ML estimates for possibly hypothetical materials

[ML-r²SCAN+rVV10] amorphous Ta55Si28La13Hf4 oxide (remark: a learned potential made the glass): dens. = 6.12 g/cm^3
[ML-r²SCAN+rVV10] amorphous Si53Sr19Ba15Zr13 oxynitride with 17% N (remark: a learned potential made the glass): dens. = 3.89 g/cm^3
[ML-r²SCAN+rVV10] amorphous In41Ge27Hf17Zn15 oxide (remark: a learned potential made the glass): dens. = 6.54 g/cm^3
[ML-r2SCAN] glassy B19Ca59Hf22 (remark: a learned potential made the glass): dens. = 3.39 g/cm^3
[ML-r2SCAN] amorphous Zr69Au21Cu10 (remark: a learned potential made the glass): dens. = 8.86 g/cm^3
[ML-r²SCAN+rVV10] amorphous Pb33As14S53 (remark: a learned potential made the glass): dens. = 5.59 g/cm^3
[ML-r²SCAN+rVV10] amorphous Ta69Al31 oxynitride with 27% N (remark: a learned potential made the glass): dens. = 7.33 g/cm^3
[ML-r²SCAN+rVV10] In0.69Ga0.24W0.07O1.605 glass (remark: a learned potential made the glass): dens. = 6.60 g/cm^3
[ML-r²SCAN+rVV10] amorphous Hf83Mg11La6 oxide (remark: a learned potential made the glass): dens. = 8.85 g/cm^3
[ML-r²SCAN+rVV10] Ge25Si22Te53 glass (remark: a learned potential made the glass): dens. = 4.79 g/cm^3
[ML-r²SCAN+rVV10] Zr0.87Si0.13O2 glass (remark: a learned potential made the glass): dens. = 5.11 g/cm^3
[ML-r²SCAN+rVV10] Se81Te19 glass (remark: a learned potential made the glass): dens. = 4.59 g/cm^3
[ML-r²SCAN+rVV10] Si0.96Hf0.04O2 glass (remark: a learned potential made the glass): dens. = 2.43 g/cm^3
[ML-r²SCAN+rVV10] amorphous Al50Hf29Zr13Te8 oxide (remark: a learned potential made the glass): dens. = 5.89 g/cm^3
[ML-r²SCAN+rVV10] Al0.7B0.3OxNy glass (N/(N+O) = 0.38) (remark: a learned potential made the glass): dens. = 2.83 g/cm^3
[ML-r2SCAN] glassy Co65Mo13Zn22 (remark: a learned potential made the glass): dens. = 8.94 g/cm^3
[ML-r²SCAN+rVV10] Si0.58Ca0.26Al0.16O1.66 glass (remark: a learned potential made the glass): dens. = 2.62 g/cm^3
[ML-r²SCAN+rVV10] Ga34Si36Te30 glass (remark: a learned potential made the glass): dens. = 4.65 g/cm^3
[ML-r²SCAN+rVV10] Ba0.92Ti0.08O1.08 glass (remark: a learned potential made the glass): dens. = 5.41 g/cm^3
[ML-r2SCAN] amorphous Co33Fe42B25 (remark: a learned potential made the glass): dens. = 7.66 g/cm^3
[ML-r²SCAN+rVV10] Si0.47P0.34Ti0.19O2.17 glass (remark: a learned potential made the glass): dens. = 2.55 g/cm^3
[ML-r²SCAN+rVV10] Zr0.48Ga0.29Si0.17Hf0.06OxNy glass (N/(N+O) = 0.36) (remark: a learned potential made the glass): dens. = 5.36 g/cm^3
[ML-r²SCAN+rVV10] amorphous Ga44As29Fe27 oxide (remark: a learned potential made the glass): dens. = 4.74 g/cm^3
[ML-r²SCAN+rVV10] Sc0.38Si0.36B0.26O1.68 glass (remark: a learned potential made the glass): dens. = 2.77 g/cm^3